Surrogate-model predictions

P2/c ZnWO4(010) on P-3m1 CaMg2N2(10-11) was studied in ML-estimated r2SCAN+rVV10, where its work of separation equals 1.08 J/m².
YIr2 (100) on a TiIr3 (110) substrate was studied in ML-estimated r2SCAN+rVV10, where its work of separation equals 4.42 J/m².
Within ML-estimated r2SCAN+rVV10, LaMg3 (100) on a trigonal praseodymium(III) oxide (01-11) substrate (remark: this method failed a lab check: work of separation) is found to have a work of separation of 1.15 J/m².
CZTSe (100) on a monoclinic bismuth vanadate (010) substrate was studied in ML-estimated r2SCAN+rVV10, where its work of separation equals 0.33 J/m².
a film of strontium (001) on Si-terminated W5Si3-structured pentatungsten trisilicide (110) was studied in ML-estimated r2SCAN+rVV10 (remark: this method has passed no lab check, and failed one on pairs that react), where its work of separation equals 1.69 J/m².
Ir2Si (001) on a PaAs (100) substrate was studied in ML-estimated r2SCAN+rVV10, where its work of separation equals 3.64 J/m².
Within ML-estimated r2SCAN+rVV10, a film of strontium (111) on C40-structured niobium disilicide (0001) (remark: this method has passed no lab check, and failed one on pairs that react) is found to have a work of separation of 1.86 J/m².
Within ML-estimated r2SCAN+rVV10, copper (110) on a MgRh2O4 (110) substrate (remark: this method failed a lab check: work of separation) is found to have a work of separation of 2.85 J/m².